crystal & symmetry & functional & bulk modulus [GPa] \\
\hline
Rh$_2$CaSe$_4$ & #227 & ML-DFT-r2SCAN & 81 \\